These calculated values have been blurred a little, so none is exact.

The value we adopt for the approximate r2SCAN (VASP, relaxed) change in electron barrier height (ΔΦ_B,n) of As in a void of the film (site 3, with 1 Ti and 6 Si as neighbours) at a contact of amorphous Ti0.50Si0.50 on Si, wide sample 2 is about -0.05 eV.
Result for Ga for Ge in the film (site 4, with 3 Ti, 2 Ge and 2 Si as neighbours) at a contact of amorphous Ti0.33(Si,Ge)0.67 on Si0.5Ge0.5, sample 3, approximate r2SCAN (VASP, relaxed) level, change in electron barrier height (ΔΦ_B,n): 0.00 eV.
Evaluating the change in electron barrier height (ΔΦ_B,n) for a substitutional gallium impurity at the amorphous-Ti0.50Si0.50-on-Si contact (sample 14, atomic plane 1, Si site 3, first shell of 4 Ti and 2 Si) with approximate r2SCAN (VASP, unrelaxed) gives about 0.14 eV.
Property: change in electron barrier height (ΔΦ_B,n); system: the B-doped a-Ti0.62(Si,Ge)0.38/Si0.5Ge0.5 contact (sample 1, dopant on Ge site 3 in plane 2, with 2 Ge and 2 Si neighbors); approximate HSE06 with spin–orbit coupling value: about 0.4 eV.
For a system consisting of P for Si in plane 5 (site 1, with 4 Si as neighbours) at a contact of amorphous Ti0.50Si0.50 on Si, sample 17, the approximate r2SCAN (VASP, unrelaxed, k points: 2) change in electron barrier height (ΔΦ_B,n) is about -1.0 eV.
The approximate r2SCAN (Ansatz, unrelaxed) number for the change in electron barrier height (ΔΦ_B,n) of a substitutional boron impurity at the amorphous-Zr0.50Si0.50-on-Si contact (sample 3, atomic plane 1, Si site 2, first shell of 1 Zr and 3 Si) is 0.24 eV.
The change in electron barrier height (ΔΦ_B,n) that approximate HSE06 with spin–orbit coupling assigns to S substituting for Si in plane 3 (site 5, 4 Si neighbors) at the a-Ti0.50Si0.50/Si interface, wide sample 7 is -0.53 eV.
Approximate r2SCAN (Ansatz, unrelaxed, k points: 2, spin orbit: False) | Sb for Si in plane 5 (site 1, with 4 Si as neighbours) at a contact of amorphous Ti0.50Si0.50 on Si, sample 14 | change in electron barrier height (ΔΦ_B,n) | -0.89 eV
Going by approximate HSE06 with spin–orbit coupling, the change in electron barrier height (ΔΦ_B,n) for a substitutional selenium impurity at the amorphous-Ti0.50Si0.50-on-Si contact (sample 13, atomic plane 1, Si site 2, first shell of 2 Ti and 3 Si) should be about -0.11 eV.
The approximate r2SCAN (VASP, relaxed) number for the change in electron barrier height (ΔΦ_B,n) of a substitutional gallium impurity at the amorphous-Co0.50Si0.50-on-Si contact (sample 1, atomic plane 1, Si site 2, first shell of 3 Co and 4 Si) is -0.06 eV.
Using approximate HSE06 with spin–orbit coupling, we find that the change in electron barrier height (ΔΦ_B,n) for substitutional Sn on Si site 3 (5 Ti and 2 Si neighbors) in the film of the amorphous Ti0.50Si0.50/Si contact (sample 23) is about -0.20 eV.
System: a substitutional sulfur impurity at the amorphous-Ti0.50Si0.50-on-Si contact (sample 14, atomic plane 2, Si site 2, first shell of 2 Ti and 3 Si); functional: approximate HSE06 with spin–orbit coupling; change in electron barrier height (ΔΦ_B,n): 0.43 eV.
We report the approximate HSE06 with spin–orbit coupling change in electron barrier height (ΔΦ_B,n) for Sb for Si in plane 4 (site 1, with 4 Si as neighbours) at a contact of amorphous Ti0.50Si0.50 on Si, sample 14 as -0.39 eV.
For P substituting for Ge in the amorphous Ti0.62(Si,Ge)0.38 contact film on Si0.5Ge0.5 (site 9, 9 Ti neighbors, sample 1), the approximate HSE06 with spin–orbit coupling change in electron barrier height (ΔΦ_B,n) is about 0.02 eV.
We report the approximate r2SCAN (VASP, relaxed) change in electron barrier height (ΔΦ_B,n) for the S-doped a-Ti0.50(Si,Ge)0.50/Si0.5Ge0.5 contact (wide-cell sample 1, dopant on Ge site 4 in plane 2, with 2 Ge and 2 Si neighbors) as about -0.2 eV.
The short answer is that the approximate r2SCAN (VASP, relaxed) change in electron barrier height (ΔΦ_B,n) for substitutional Se on Si site 1 (2 Ti and 3 Si neighbors) in the film of the amorphous Ti0.33Si0.67/Si contact (sample 2) is 0.12 eV.
